Within ML-r2SCAN+rVV10 shifted to the HSE06 gap, InIBr (C2) is found to have a predicted optical absorption onset relative to Eg of 0.22 eV.
La3GaSe6 (Cmc2_1) was studied in ML-r2SCAN+rVV10 shifted to the HSE06 gap, where its predicted optical absorption onset relative to Eg equals 0.22 eV.
RbCuO2 (Cmcm) was studied in ML-r2SCAN shifted to the HSE06 gap, where its predicted optical absorption onset relative to Eg equals 0.54 eV.
Within ML-r2SCAN+rVV10 shifted to the HSE06 gap, Ba4GeCl4 (P-31m) is found to have a predicted optical absorption onset relative to Eg of 0.09 eV.
LaVNi2Sn2 (Pmn2_1) was studied in ML-r2SCAN shifted to the HSE06 gap, where its predicted optical absorption onset relative to Eg equals 0.24 eV.
ordered CaI0.5Cl1.5 (Pbam) was studied in ML-r2SCAN+rVV10 shifted to the HSE06 gap, where its predicted optical absorption onset relative to Eg equals 0.26 eV.
Within ML-r2SCAN shifted to the HSE06 gap, Cs3Rb3Sc2P4O16 (P-3m1) is found to have a predicted optical absorption onset relative to Eg of 0.32 eV.
Li6PuO6 (R-3m) was studied in ML-r2SCAN shifted to the HSE06 gap, where its predicted optical absorption onset relative to Eg equals 0.37 eV.
Ti2VCl6 (C2/m) was studied in ML-r2SCAN+rVV10 shifted to the HSE06 gap, where its predicted optical absorption onset relative to Eg equals 0.12 eV.
O8H16N2NiS2 (P6_3mc) was studied in ML-r2SCAN+rVV10 shifted to the HSE06 gap, where its predicted optical absorption onset relative to Eg equals 0.32 eV.
Within ML-r2SCAN+U shifted to the HSE06 gap, TiV(PO4)2 (P1) is found to have a predicted optical absorption onset relative to Eg of 0.02 eV.
Within ML-r2SCAN shifted to the HSE06 gap, CdAl12O19 (C2221) is found to have a predicted optical absorption onset relative to Eg of 0.34 eV.
Gd6Co2S3O9 (Cmc2_1) was studied in ML-r2SCAN+U shifted to the HSE06 gap, where its predicted optical absorption onset relative to Eg equals 0.10 eV.
Within ML-r2SCAN shifted to the HSE06 gap, K4Zr3As4SeO16 (F222) is found to have a predicted optical absorption onset relative to Eg of 0.14 eV.
Within ML-r2SCAN shifted to the HSE06 gap, Cs2BrIF8 (Immm) is found to have a predicted optical absorption onset relative to Eg of 0.56 eV.
Within ML-r2SCAN shifted to the HSE06 gap, CsKPdCl6 (P3) is found to have a predicted optical absorption onset relative to Eg of 0.11 eV.
Within ML-r2SCAN+rVV10 shifted to the HSE06 gap, C14H8Cl2O4 (P2_1/c) is found to have a predicted optical absorption onset relative to Eg of 0.07 eV.
Within ML-r2SCAN+rVV10 shifted to the HSE06 gap, Ba6SrCa3Br15Cl5 (Pc) is found to have a predicted optical absorption onset relative to Eg of 0.26 eV.
Within ML-r2SCAN+rVV10 shifted to the HSE06 gap, AlPaBr6 (C2/m) is found to have a predicted optical absorption onset relative to Eg of 0.11 eV.
Na2HgF6 (Pnnm) was studied in ML-r2SCAN shifted to the HSE06 gap, where its predicted optical absorption onset relative to Eg equals 0.05 eV.
RbNa2Be2H7 (Pnma) was studied in ML-r2SCAN shifted to the HSE06 gap, where its predicted optical absorption onset relative to Eg equals 0.24 eV.
Within ML-r2SCAN shifted to the HSE06 gap, Ca6VN5 (P63/mcm) is found to have a predicted optical absorption onset relative to Eg of 0.09 eV.
Ag10Sn12H4S3F42 (P2_12_12_1) was studied in ML-r2SCAN shifted to the HSE06 gap, where its predicted optical absorption onset relative to Eg equals 0.13 eV.
Ag3Zn2F7 (I4/mmm) was studied in ML-r2SCAN+U shifted to the HSE06 gap, where its predicted optical absorption onset relative to Eg equals 0.97 eV.